Pm-3m ErMg(100) on Ia-3 La2O3(110)
functional: ML-r2SCAN+rVV10 with HSE06 band edges
remark: this method failed a lab check; 4f levels left out
electron barrier: 0.56 eV